Rough figures, taken from calculations and perturbed at random

According to approximate HSE06, Ga on Hf's site next to La on Hf's site in HfZrO4 (space group Pc) (an ordered alloy) (remark: the host may rearrange around Ga_Hf–La_Hf(0)) has a transition level below conduction band (0/-2) of 4.24 eV.